Estimated by a model fitted to DFT

We ran ML-HSE06 on a vacancy on the tellurium site next to a K_i interstitial in ZnTe in F-43m (remark: shallow levels aren't counted) and found that its transition level above valence band (+3/+1) is 0.6 eV. When the nearest-neighbour pair of B on the Ga sublattice and Cu occupying one Ga site in wurtzite GaN in P63mc is calculated with estimated HSE06 (remark: shallow levels aren't counted), the transition level above valence band (+1/0) is 0.12 eV. We ran surrogate HSE06 on an extra, interstitial Fe atom beside Br replacing a Se atom in zinc-blende ZnSe in F-43m (remark: shallow levels aren't counted) and found that its (+2/+1) level measured from the valence band maximum is 1.12 eV. We ran ML-predicted HSE06 on the nearest-neighbour pair of the Fe-on-Al substitution and O occupying one N site in wurtzite AlN (remark: shallow levels aren't counted) and found that its (+1/0) level measured from the valence band maximum is 2.34 eV. We ran estimated HSE06 on a complex of Mg on the Hf sublattice and Ge at a site normally held by Zr at nearest-neighbour separation in HfZrO4 in Pc (an ordered alloy) (remark: shallow levels aren't counted) and found that its +1/0 ionization level above the VBM is 0.85 eV. When Mo on Ga's site next to a vacancy of O in β-Ga2O3 in C2/m is calculated with ML-HSE06 (remark: shallow levels aren't counted), the (+1/0) level measured from the valence band maximum is 3.04 eV. We ran ML-HSE06 on a complex of W replacing a La atom and Zr at a La site in hexagonal La2O3 (remark: shallow levels aren't counted) and found that its +4/+3 level, VBM-referenced is 2.75 eV. When a Cl atom occupying an O site paired with Mo replacing a Ti atom in anatase TiO2 is calculated with ML-predicted HSE06 (remark: shallow levels aren't counted), the transition level above valence band (+3/+2) is 2.82 eV. When a single H interstitial next to a single W atom replacing Ga in zinc-blende GaAs is calculated with estimated HSE06 (remark: shallow levels aren't counted), the E(+1/0) − E_VBM is 0.76 eV. We ran ML-predicted HSE06 on Sc on the La site paired with a W_Al substitution in rhombohedral LaAlO3 (remark: shallow levels aren't counted) and found that its transition level above valence band (+1/0) is 4.52 eV. When a complex of a tin atom occupying a carbon site and a potassium interstitial in diamond is calculated with ML-predicted HSE06 (remark: shallow levels aren't counted), the location of ε(+1/-1) above the valence band edge is 5.12 eV. We ran ML-HSE06 on a H atom at an interstitial site beside substitutional S on the O sublattice in cubic In2O3 (remark: shallow levels aren't counted) and found that its thermodynamic +3/+1 level above the valence band is 1.24 eV. When a complex of S substituting for Ge and interstitial Cr in germanium is calculated with estimated HSE06 (remark: shallow levels aren't counted), the (+2/+1) level measured from the valence band maximum is 0.13 eV. When P on O's site next to Ti on Hf's site in baddeleyite-type HfO2 is calculated with ML-estimated HSE06 (remark: shallow levels aren't counted), the +5/+3 thermodynamic level (from VBM) is 1.83 eV. We ran surrogate HSE06 on a nearest-neighbor pair of Li in place of one Al atom and F replacing an O atom in θ-Al2O3 (remark: shallow levels aren't counted) and found that its 0/-1 level, VBM-referenced is 1.04 eV. When the Na_Cd-P_Te pair in cubic CdTe is calculated with estimated HSE06 (remark: shallow levels aren't counted), the E(0/-2) − E_VBM is 0.61 eV. We ran ML-predicted HSE06 on a C-on-Si antisite defect adjacent to vanadium in an interstitial position in 4H-SiC (remark: shallow levels aren't counted) and found that its (0/+) thermodynamic transition level above the valence band edge is 2.28 eV. When Cu on Sn's site next to Zn on Sn's site in alpha-SnO in P4/nmm is calculated with ML-estimated HSE06 (remark: shallow levels aren't counted), the 0/-1 charge-state transition energy above the VBM is 0.3 eV. We ran ML-HSE06 on the Si_i defect immediately neighbouring a single C atom replacing Si in diamond cubic Si in Fd-3m (remark: shallow levels aren't counted) and found that its E(+2/0) − E_VBM is 0.34 eV. When the first-neighbour pair formed by the P_i defect and substitutional Be on the In site in zinc-blende InP is calculated with ML-predicted HSE06 (remark: shallow levels aren't counted), the transition level above valence band (+2/0) is 0.6 eV. When a single In atom replacing Ce immediately neighbouring Ag on the Ce sublattice in ceria (CeO2) is calculated with surrogate HSE06 (remark: shallow levels aren't counted), the location of ε(+1/0) above the valence band edge is 0.58 eV. We ran ML-predicted HSE06 on the In_Sc-La_Sc complex in bixbyite Sc2O3 (remark: shallow levels aren't counted) and found that its transition level above valence band (0/-2) is 5.38 eV. When N on O's site next to interstitial Co in monoclinic ZrO2 is calculated with ML-predicted HSE06 (remark: shallow levels aren't counted), the location of ε(0/-1) above the valence band edge is 4.27 eV. We ran ML-predicted HSE06 on B on Ge's site next to S on Si's site in zinc-blende SiGe (an ordered alloy) (remark: shallow levels aren't counted) and found that its thermodynamic +1/0 level above the valence band is 0.7 eV. When As on B's site next to Si on B's site in BN in F-43m is calculated with estimated HSE06 (remark: shallow levels aren't counted), the +3/+1 level relative to the VBM is 2.85 eV. When the Cu_Si-O_Si complex in alpha-quartz SiO2 in P3221 is calculated with ML-HSE06 (remark: shallow levels aren't counted), the +2/+1 level relative to the VBM is 0.06 eV. We ran surrogate HSE06 on F substituting for As next to substitutional Re on the Al sublattice in zinc-blende AlAs (remark: shallow levels aren't counted) and found that its ε(-1/-2) above the valence band maximum is 1.92 eV. We ran ML-predicted HSE06 on the La_W-Re_W pair in bulk 2H-WSe2 (remark: shallow levels aren't counted) and found that its +1/0 level, VBM-referenced is 0.06 eV. We ran ML-HSE06 on the Ga monovacancy in the first coordination shell of Sr substituting for Ga in crystalline InGaZnO4, with Ga and Zn ordered in rows (remark: shallow levels aren't counted) and found that its thermodynamic 0/-1 level above the valence band is 1.43 eV. We ran ML-estimated HSE06 on the nearest-neighbour configuration of an interstitial Be atom and Hf substituting for Be in wurtzite BeO (remark: shallow levels aren't counted) and found that its +2/+1 level, VBM-referenced is 6.11 eV. We ran surrogate HSE06 on substitutional arsenic on the indium sublattice next to cadmium replacing a gallium atom in In0.5Ga0.5As, with In and Ga in alternate (001) planes (the real alloy is mostly random) (remark: shallow levels aren't counted) and found that its transition level above valence band (+1/0) is 0.58 eV. We ran ML-HSE06 on P on Si's site next to interstitial K in beta-Si3N4 (remark: shallow levels aren't counted) and found that its thermodynamic charge transition level (+2/0) from the valence band is 2.91 eV.